Surrogate-model predictions

surrogate r2SCAN+rVV10 run on TiN(100) deposited on Nb3Te(100) finished: ideal work of separation = 1.96 J/m²